# Learned estimates of DFT results for materials that may not exist

Calculations on MgHf4Sc5 in P4/mmm with ML-DFT (r2SCAN) yield a cohesive energy with SOC of 4.56 eV/atom.

With ML-r2SCAN+rVV10, we obtain for hexagonal GeMo$_{3}$S$_{8}$ in P$\bar{6}$m2, No. 187 a cohesive energy with SOC of 4.64 eV/atom.

Calculations on Sc8GaGePd5Pt9 in Pnnm with ML-DFT (r2SCAN) yield a cohesive energy with SOC of 5.51 eV/atom.

With ML-DFT (r2SCAN), we obtain for tetragonal Al$_{2}$Fe$_{2}$CuOsAu$_{4}$ in P4/mmm, No. 123 a cohesive energy with SOC of 4.33 eV/atom.

With ML-DFT (r2SCAN), we obtain for Sr4Mg15ScPt2 in P1 a cohesive energy with SOC of 2.32 eV/atom.

Calculations on orthorhombic MgNiMoB in Amm2, No. 38 with ML-DFT (r2SCAN) yield a cohesive energy with SOC of 4.71 eV/atom.

Calculations on tetragonal K$_{2}$SnCl$_{2}$F$_{2}$ in I4/mmm, No. 139 with ML-r2SCAN+rVV10 yield a cohesive energy with SOC of 3.65 eV/atom.

With ML-DFT (r2SCAN), we obtain for monoclinic Sr$_{2}$YSn$_{2}$ in C2/m, No. 12 a cohesive energy with SOC of 3.49 eV/atom.

With ML-DFT (r2SCAN), we obtain for tetragonal HfFeIr$_{9}$Ru in P4/mmm, No. 123 a cohesive energy with SOC of 6.52 eV/atom.

Calculations on K3SbS4 in Pnma with ML-r2SCAN+rVV10 yield a cohesive energy with SOC of 3.28 eV/atom.

With ML-DFT (r2SCAN), we obtain for Ti2Mg3Rh3 in Immm a cohesive energy with SOC of 4.35 eV/atom.

Calculations on trigonal MnThGeO$_{6}$ in P312, No. 149 with ML-DFT (r2SCAN) yield a cohesive energy with SOC of 5.91 eV/atom.

Calculations on tetragonal Mg$_{2}$Ti$_{4}$Cr$_{3}$SnSe$_{16}$ in I4/m, No. 87 with ML-DFT (r2SCAN) yield a cohesive energy with SOC of 3.91 eV/atom.

With ML-DFT (r2SCAN), we obtain for Ca4Au in Fdd2 a cohesive energy with SOC of 2.73 eV/atom.

With ML-DFT (r2SCAN), we obtain for tetragonal Ti$_{3}$Ir$_{5}$B$_{2}$ in P4/mbm, No. 127 a cohesive energy with SOC of 6.69 eV/atom.

With ML-r2SCAN+rVV10, we obtain for tetragonal Cs$_{2}$AgAuBr$_{6}$ in I4/mmm, No. 139 a cohesive energy with SOC of 2.73 eV/atom.

Calculations on tetragonal Sc$_{5}$PtIn$_{4}$ in P4/mmm, No. 123 with ML-DFT (r2SCAN) yield a cohesive energy with SOC of 4.12 eV/atom.

Calculations on orthorhombic TiAlPt$_{4}$ in Cmcm, No. 63 with ML-DFT (r2SCAN) yield a cohesive energy with SOC of 5.72 eV/atom.

Calculations on cubic Cu$_{3}$ThTe$_{4}$ in P$\bar{4}$3m, No. 215 with ML-r2SCAN+rVV10 yield a cohesive energy with SOC of 3.92 eV/atom.

Calculations on tetragonal Y$_{2}$ScZn$_{2}$ in P4/mbm, No. 127 with ML-DFT (r2SCAN) yield a cohesive energy with SOC of 3.31 eV/atom.

Calculations on orthorhombic Be$_{5}$In$_{6}$Ga$_{4}$Te$_{10}$S$_{6}$O$_{4}$ in Pmma, No. 51 with ML-r2SCAN+rVV10 yield a cohesive energy with SOC of 3.79 eV/atom.

With ML-DFT (r2SCAN), we obtain for hexagonal Nb$_{8}$Ag$_{48}$Ru$_{7}$Pt in P$\bar{6}$m2, No. 187 a cohesive energy with SOC of 3.62 eV/atom.

Calculations on rhombohedral Sc$_{8}$Si$_{3}$Te$_{4}$S in R$\bar{3}$m, No. 166 with ML-r2SCAN+rVV10 yield a cohesive energy with SOC of 5.02 eV/atom.

Calculations on Ga2Ag13Te2PdPt2 in Pnma with ML-DFT (r2SCAN) yield a cohesive energy with SOC of 3.18 eV/atom.